Machine-learning estimates, not calculations

When tetragonal MnPt(110) on a cubic YZn(100) substrate is calculated with ML-estimated r²SCAN+rVV10, the ideal work of separation is 3.39 J m-2.
When P63/mmc NiAs(10-11) on Pm-3m LaPb3(111) is calculated with ML-estimated r²SCAN+rVV10, the ideal work of separation is 1.82 J m-2.